Properties predicted by machine learning for known or invented materials (not calculations):

According to ML-DFT (r2SCAN), a neutral manganese vacancy in Mn₅OC₄ in Immm (Mn-rich) has a change in total magnetic moment of 2.5 μ_B. According to ML-DFT (r2SCAN), a neutral iodine vacancy in IYRhSn₂ in P4/nmm (I-rich) has a change in total magnetic moment of 0.0 μ_B. At the ML-DFT (r2SCAN) level, a neutral S vacancy in BaBiS3 in C2/m (S-rich) shows a change in total magnetic moment of 0.0 μ_B. At the ML-DFT (r2SCAN) level, a neutral nickel vacancy in Ni₃Zn₄ in Ia3̄d (Ni-rich) shows a change in total magnetic moment of 0.0 μ_B. At the ML-r²SCAN+U level, a neutral Ni vacancy in Ca3NiO4 in R-3 (Ni-rich) shows a change in total magnetic moment of 0.0 μ_B. At the ML-r²SCAN+rVV10 level, a neutral tellurium vacancy in NpInTe in Pnma (Te-rich) shows a change in total magnetic moment of 0.0 μ_B. According to ML-r²SCAN+rVV10, a neutral gallium vacancy in GaSbSe₃ in Pnma (Ga-rich) has a change in total magnetic moment of 1.0 μ_B. According to ML-r²SCAN+rVV10, a neutral oxygen vacancy in Bi₃NbO₅Cl₄ in P2₁/m (O-rich) has a change in total magnetic moment of 0.0 μ_B.